Estimated by a model fitted to DFT

ML-estimated r²SCAN+rVV10 gives a ScS(100) (Fm-3m)/Y2BiO2(103) (I4/mmm) stack a work of separation per unit area of 1.04 J m-2.
ML-estimated r²SCAN+rVV10 predicts that Fm-3m Pd(111) on Pm-3m SrMg(111) has a work of separation per unit area of 3.32 J m-2.
ML-estimated r²SCAN+rVV10 gives a Cu2CdGeSe4(103) (I-42m)/Cu2ZnGeSe4(103) (I-42m) stack a work of separation per unit area of 1.24 J m-2.
ML-estimated r²SCAN+rVV10 gives a Co2FeAl(110) (Fm-3m)/Ir3Si(110) (I4/mcm) stack a work of separation per unit area of 4.92 J m-2.
ML-estimated r²SCAN+rVV10 predicts that a Hf2Ge(101) (I4/mcm)/Zr2InN(0001) (P63/mmc) stack has a work of separation per unit area of 3.2 J m-2.
ML-estimated r²SCAN+rVV10 gives a Hf(0001) (P63/mmc)/NiSi(001) (Pnma) stack a work of separation per unit area of 4.63 J m-2.
ML-estimated r²SCAN+rVV10 predicts that a PrN(100) (Fm-3m)/SrHfO3(010) (Pnma) stack has a work of separation per unit area of 1.42 J m-2.
ML-estimated r²SCAN+rVV10 predicts that a NdBO3(011) (Pnma)/PdF4(010) (Fdd2) stack has a work of separation per unit area of 2.11 J m-2.
ML-estimated r²SCAN+rVV10 gives a ZrH2(101) (I4/mmm)/ZnWO4(110) (P2/c) stack (remark: this method failed a lab check: work of separation) a work of separation per unit area of 1.65 J m-2.
ML-estimated r²SCAN+rVV10 gives fluorite-structured CdF2(111) covered by Pt(001) (remark: this method failed a lab check: a work of adhesion's change between two substrates) an interface separation energy of 0.73 J m-2.
ML-estimated r²SCAN+rVV10 gives a RuSi(100) (P213)/Ca3BiN(110) (Pm-3m) stack a work of separation per unit area of 1.64 J m-2.
ML-estimated r²SCAN+rVV10 predicts that a Ta2AlC(0001) (P63/mmc)/Ir(100) (Fm-3m) stack has a work of separation per unit area of 7.35 J m-2.
ML-estimated r²SCAN+rVV10 predicts that CuZn(110) on O-ended PdCoO2(0001) (delafossite structure) (remark: this method has passed no lab check, and failed one on pairs that react) has an interface separation energy of 3 J m-2.
ML-estimated r²SCAN+rVV10 predicts that a TaS2(0001) (P63/mmc)/Sn2S3(001) (Pnma) stack (remark: this method failed a lab check: work of separation) has a work of separation per unit area of 0.29 J m-2.
ML-estimated r²SCAN+rVV10 gives Fm-3m ThGe(100) on Fm-3m PbSe(110) (remark: this method failed a lab check: work of separation) a work of separation per unit area of 1.1 J m-2.
ML-estimated r²SCAN+rVV10 predicts that a Ti2Se(100) (Pnnm)/NbGe2(10-10) (P6222) stack has a work of separation per unit area of 3.24 J m-2.
ML-estimated r²SCAN+rVV10 gives a NbP(001) (I41md)/TmIn3(111) (Pm-3m) stack a work of separation per unit area of 3.18 J m-2.
ML-estimated r²SCAN+rVV10 gives a Ba2NF(10-14) (R-3m)/SrSnO3(010) (Pnma) stack a work of separation per unit area of 2.83 J m-2.
ML-estimated r²SCAN+rVV10 predicts that a SrNbO3(100) (Pnma)/W(110) (Im-3m) stack has a work of separation per unit area of 2.78 J m-2.
ML-estimated r²SCAN+rVV10 gives F-43m ZnS(110) on Ia-3 Lu2O3(110) a work of separation per unit area of 1.39 J m-2.
ML-estimated r²SCAN+rVV10 gives Sr-terminated cubic perovskite-structured SrVO3(001) covered by TiAl(101) (remark: this method has passed no lab check, and failed one on pairs that react) an interface separation energy of 1.02 J m-2.
ML-estimated r²SCAN+rVV10 predicts that aluminium diboride-structured YB2(10−11) covered by Nb(110) (remark: this method has passed no lab check, and failed one on pairs that react) has an interface separation energy of 3.16 J m-2.
ML-estimated r²SCAN+rVV10 gives a Ga(111) (Cmce)/MgCu2(111) (Fd-3m) stack a work of separation per unit area of 2.57 J m-2.
ML-estimated r²SCAN+rVV10 gives a NbN(100) (Fm-3m)/CaMg2As2(0001) (P-3m1) stack (remark: this method failed a lab check: work of separation) a work of separation per unit area of 1.04 J m-2.
ML-estimated r²SCAN+rVV10 predicts that a KMnF3(100) (Pm-3m)/Sr3Sn2O7(100) (Cmcm) stack has a work of separation per unit area of 2.14 J m-2.
ML-estimated r²SCAN+rVV10 gives a PtSn2(110) (Fm-3m)/CrSi2(10-10) (P6222) stack (remark: this method failed a lab check: work of separation) a work of separation per unit area of 2.32 J m-2.
ML-estimated r²SCAN+rVV10 gives an AuSn4(010) (Ccce)/TmNiSb(100) (F-43m) stack (remark: this method failed a lab check: work of separation) a work of separation per unit area of 1.94 J m-2.
ML-estimated r²SCAN+rVV10 predicts that an AlF3(0001) (R-3c)/ScAlN2(010) (Pmc21) [wurtzite (10-10)] stack has a work of separation per unit area of 1.95 J m-2.
ML-estimated r²SCAN+rVV10 gives a TbMg(100) (Pm-3m)/PbS(100) (Fm-3m) stack (remark: this method failed a lab check: work of separation) a work of separation per unit area of 2.4 J m-2.
ML-estimated r²SCAN+rVV10 gives a Ti2N(111) (P42/mnm)/Ca3SiO(100) (Pnma) stack (remark: this method failed a lab check: work of separation) a work of separation per unit area of 1.26 J m-2.
ML-estimated r²SCAN+rVV10 predicts that a PaIr3(110) (Pm-3m)/Rh(111) (Fm-3m) stack has a work of separation per unit area of 4.6 J m-2.
ML-estimated r²SCAN+rVV10 predicts that Pmmn CuTe(001) on R-3m NaHoS2(10-14) (remark: this method failed a lab check: work of separation) has a work of separation per unit area of 0.25 J m-2.